Output of a DFT surrogate for known or invented materials (not first-principles results)

ML-r²SCAN+rVV10 run on Ta3NbH20 in Cmc21 finished: hole effective mass mp* = 1.54 mₑ
ML-r²SCAN+rVV10 run on K3Ta2PS11 in Cc finished: hole effective mass mp* = 8.8 mₑ
ML-r²SCAN+rVV10 run on Cs2LiTlBr6 in Fm-3m finished: hole effective mass mp* = 1.54 mₑ
ML-r²SCAN+rVV10 run on Tl2SrBe2F8 in R-3m finished: hole effective mass mp* = 3.3 mₑ
ML-r²SCAN+rVV10 run on SrCaAgSb in F-43m finished: hole effective mass mp* = 0.141 mₑ
ML-DFT (r2SCAN) run on Lu2Sc3InN6 in C2/c finished: hole effective mass mp* = 0.55 mₑ
ML-r²SCAN+U run on Ca6NiMnO8 in P4/mmm finished: hole effective mass mp* = 1.99 mₑ
ML-DFT (r2SCAN) run on Tl2Sr2O5 in R-3 finished: hole effective mass mp* = 2.35 mₑ
ML-DFT (r2SCAN) run on Na3Cu3Sb2 in R-3m finished: hole effective mass mp* = 0.38 mₑ
ML-r²SCAN+U run on Mo4Br9Cl3O4 in P21/c finished: hole effective mass mp* = 9.4 mₑ
ML-r²SCAN, without spin-orbit coupling, averaged at 300 K, over all directions run on Ba2ZrO4 in I4/mmm finished: avg. mh* = 2.07 mₑ
ML-r²SCAN+rVV10 run on H3C6NClF5 in P-1 finished: hole effective mass mp* = 6.7 mₑ
ML-r²SCAN+rVV10 run on Cs5AlH11S4I7N3 in Cm finished: hole effective mass mp* = 4.5 mₑ
ML-r²SCAN+rVV10 run on Li2SiTeS2 in Cmc21 finished: hole effective mass mp* = 1.18 mₑ
ML-r²SCAN+rVV10 run on Mn(SCN)2·4H2O in P21/c finished: hole effective mass mp* = 15.2 mₑ
ML-DFT (r2SCAN) run on SmAmV2O8 in I-4m2 finished: hole effective mass mp* = 19.3 mₑ
ML-r²SCAN+U+rVV10 run on Mg2TlInFe2Ag2Br16 in C2/m finished: hole effective mass mp* = 2.74 mₑ
ML-r²SCAN+rVV10 run on RhSeF in P3m1 finished: hole effective mass mp* = 1.31 mₑ
ML-DFT (r2SCAN) run on BaCoN2 in Cmce finished: hole effective mass mp* = 2.55 mₑ
ML-r²SCAN+rVV10 run on C20H39N5O7 in P1 finished: hole effective mass mp* = 13.7 mₑ
ML-r²SCAN+U run on Ca2Mn(BSe3)2 in C2/m finished: hole effective mass mp* = 1.39 mₑ
ML-r²SCAN+rVV10 run on CsNaLi2Se2 in P4mm finished: hole effective mass mp* = 1.23 mₑ
ML-r²SCAN+rVV10 run on Zr6In10Co2Pb6S33 in P1 finished: hole effective mass mp* = 4.3 mₑ
ML-r²SCAN+rVV10 run on ScHf(CN2)2N in C2/m finished: hole effective mass mp* = 1.26 mₑ